According to ML-r²SCAN, quasi-harmonic to first order, BiAgO2 in R-3m, No. 166 has a direction-averaged linear expansion coefficient α_L(300 K) computed with the r2SCAN functional of 6.3 ×10⁻⁶ K⁻¹.
According to ML-r2SCAN meta-GGA, YPd2O4 in I41/a has a direction-averaged coefficient of linear thermal expansion (CLTE) at room temperature of 7.7 ×10⁻⁶ K⁻¹.
At the ML-r2SCAN meta-GGA level, BiInP2 in P-4m2, No. 115 shows a direction-averaged coefficient of linear thermal expansion (CLTE) at room temperature of 5.7 ×10⁻⁶ K⁻¹.
According to ML-r²SCAN, quasi-harmonic to first order, Zn2SiO4 in R-3 has a direction-averaged linear expansion coefficient α_L(300 K) computed with the r2SCAN functional of 0.5 ×10⁻⁶ K⁻¹.
According to ML-r²SCAN, quasi-harmonic to first order, Mn4Ge3Mo2As2Pd in P422, No. 89 has a direction-averaged linear expansion coefficient α_L(300 K) computed with the r2SCAN functional of 13.3 ×10⁻⁶ K⁻¹.
According to ML-r²SCAN, quasi-harmonic to first order, Pt3Mn4Ho4C7 in P1, No. 1 has a direction-averaged linear expansion coefficient α_L(300 K) computed with the r2SCAN functional of 8.2 ×10⁻⁶ K⁻¹.
According to ML-r²SCAN+U, CuCoAsO4 in I41/amd, No. 141 has a direction-averaged coefficient of linear thermal expansion (CLTE) at room temperature of 9.0 ×10⁻⁶ K⁻¹.
At the ML-r2SCAN meta-GGA level, PdAs in Pnma, No. 62 shows a direction-averaged coefficient of linear thermal expansion (CLTE) at room temperature of 12.9 ×10⁻⁶ K⁻¹.